Properties predicted by machine learning

the GaN–Al2Ca2O5 interface was studied in ML-r²SCAN with hybrid band edges (remark: a learned potential made the glass; this method failed a lab check), where its band offset CBM(Al2Ca2O5) − CBM(GaN) equals 1.90 eV. the GaAs–Sc0.7Mg0.3O1.35 interface was studied in ML-r²SCAN with hybrid band edges (remark: a learned potential made the glass; this method failed a lab check), where its band offset CBM(Sc0.7Mg0.3O1.35) − CBM(GaAs) equals 2.04 eV. Within ML-r²SCAN with hybrid band edges, the Si–Sn2Pr2O7 interface (remark: a learned potential made the glass; this method failed a lab check; 4f levels left out) is found to have a band offset CBM(Sn2Pr2O7) − CBM(Si) of 0.12 eV. the GaN–Hf0.9Be0.1O1.9 interface was studied in ML-r²SCAN with hybrid band edges (remark: a learned potential made the glass; this method failed a lab check), where its band offset CBM(Hf0.9Be0.1O1.9) − CBM(GaN) equals 1.93 eV.